Neither calculated nor measured, every value below is a machine-learned model's estimate of what the named method would find. Some random noise has been added.

The ML-predicted r²SCAN value of the interfacial work of separation for an overlayer of Ir(111) on Ti-terminated 211 MAX-structured Ti2AlN(0001) with nitrogen at an areal density of 9.3 nm^-2 at the buried interface (remark: not checked against measurements) is 1.4 J/m2.
Modelling Cu(111) on paratellurite-structured TeO2(101) with 12.8 atoms of carbon per square nanometre trapped beneath the film (remark: not checked against measurements) with ML-predicted r²SCAN, one finds that the work of separation after relaxation is 0.00 J/m2.
Using ML-predicted r²SCAN, we find that the relaxed separation energy per unit area for Cu(111) on tugarinovite-structured MoO2(010) with 7.4 phosphorus atoms per square nanometre between them (remark: not checked against measurements) is about 0.3 J/m2.
For a film of Pb(111) on Pb-terminated tetragonal perovskite-structured PbTiO3(100) with hydrogen at an areal density of 8.6 nm^-2 at the interface (remark: this method failed a lab check: a work of adhesion's change between two substrates), the ML-predicted r2SCAN+rVV10 relaxed interfacial work of separation is about 0.4 J/m2.
